Learned estimates of DFT results for materials that may not exist

[ML-r2SCAN] MoHf3B4 in Pmmn, No. 59: bulk modulus = 232 GPa
[ML-r2SCAN] amorphous SiO2/HfO2 with an oxide layer of 75% Be and 25% B (remark: a learned potential made the glass; this method failed a lab check; the HfO2 is largely crystalline): gate threshold voltage shift = 0.077 V